These calculated values have been blurred a little, so none is exact

{"compound": "monoclinic HfO2", "system": "Ti in place of one Hf atom", "method": "approximate HSE06", "transition level for +1/0 relative to the VBM [eV]": 0.47}
{"compound": "wurtzite AlN", "system": "C on N's site next to a vacancy of N", "method": "approximate HSE06", "remark": "at or just beyond a band edge in HSE06", "thermodynamic -2/-3 level above the valence band [eV]": 5.15}